Within ML-r²SCAN shifted to the HSE06 gap, Ba3Pb2ThO9 [P-3m1] is found to have a predicted offset of the absorption onset above the band gap of 0.769 eV.